Estimates from a network trained on simulations for possibly hypothetical materials.

ML-r2SCAN with HSE06 band edges run on ordered Ba0.75Sr0.25O [Cmmm], point defect Cl_O, optimal growth conditions for forming the defect (remark: further charges may be stable) finished: defect formation enthalpy with the Fermi energy at midgap = -0.34 eV
ML-r2SCAN+rVV10 run on Ir3Rh13 [Amm2], (111) surface finished: γ_surf = 2.87 J/m^2
ML-r²SCAN run on Ca2Gd3Bi3TeO13 [C2/m] finished: bulk modulus B = 106 GPa
ML-r²SCAN run on Ba8As3S4 [C2/m] finished: electrical resistivity at 300 K = 152 μΩ·cm
ML-r²SCAN run on AsPd4Ni3 [C2/m] finished: ω_p = 3.79 eV
an ML model of the study of adsorption in HSE06 (starting from r2SCAN's structures) run on NiPt3Ga6 [P-3m1], (02-21) surface finished: hybrid-DFT (HSE06) adsorption energy for *H = -0.20 eV
ML-r²SCAN run on Sc3Ir4Pb2 [P21/m], (102) surface finished: work function = 3.93 eV
ML-r²SCAN run on amorphous Ta2O5–TiO2–ZrO2 (38.9 mol% Ta2O5, 48.6 mol% TiO2, 12.5 mol% ZrO2) (remark: a learned potential made the glass) finished: static relative permittivity ε_r = 22.4
ML-r²SCAN run on KSn2 [P-3m1] finished: estimated E_g = 0.00 eV
ML-r2SCAN+rVV10 with HSE06 band edges run on Co(0001)/rutile-type SiO2(110) interface finished: n-type barrier height = 3.74 eV
ML-r2SCAN+rVV10 run on CaEu2Cu [P4/mmm] finished: bulk modulus B = 23.5 GPa
ML-r²SCAN run on YPd2PtAs [P4/nmm] finished: shear modulus G = 41.6 GPa
ML-HSE06 + SOC run on In0.375Al0.1875Ga0.4375As/AlGaAs (Al content 50%) grown on GaAs(110) (remark: this method failed a lab check) finished: conduction band offset E_c(Al0.5Ga0.5As) − E_c(In0.375Al0.1875Ga0.4375As) = 0.42 eV
ML-r2SCAN on a learned potential's paths run on FeCoPd [P4mm], interstitial Pd diffusion, path: the easiest finished: barrier height for migration = 0.26 eV
ML-r2SCAN with hybrid band edges run on monolayer MoTe2 covered by Nb0.7Al0.3O2.2 (remark: a learned potential made the glass; this method failed a lab check) finished: electron tunneling barrier = 0.05 eV
ML-r2SCAN with HSE06's shift run on amorphous B0.82Al0.18O0.85N0.44 (remark: a learned potential made the glass; this method failed a lab check) finished: estimated Tauc gap energy E_T = 5.36 eV
ML-r2SCAN+U and HSE06 run on WP4O12 [P-1] finished: optical dielectric constant = 2.70
ML-r²SCAN run on Zr5Ru3 [P4/mmm], (101) surface finished: γ_surf = 2.16 J/m^2
ML-r²SCAN run on LaBiO3 [P63cm], Bi–La antisite pair, charge: 0 finished: ΔE for site exchange of a nearby atom pair = 0.74 eV
ML-r2SCAN with HSE06's shift run on amorphous SiO2–Li2O (89.5 mol% SiO2, 10.5 mol% Li2O) (remark: a learned potential made the glass; this method failed a lab check) finished: estimated Tauc gap energy E_T = 7.26 eV
ML-r²SCAN run on crystalline HfVN2/Al2O3 gate stack, interfacial oxygen 7 nm⁻² (remark: a learned potential made the glass) finished: unrelaxed W_sep = 3.63 J/m^2
ML-r2SCAN with HSE06 band edges run on IrGe/AlGaSb2(110) Schottky junction (remark: this method failed a lab check) finished: n-type barrier height = 0.45 eV
ML-r2SCAN+rVV10 with HSE06 band edges run on Ir(001)/LiNbO3(11−20) interface finished: n-type barrier height = 1.47 eV
ML-r2SCAN with HSE06 band edges run on GdSi2 on diamond(001) (remark: this method failed a lab check; 4f levels left out) finished: n-type barrier height = 4.39 eV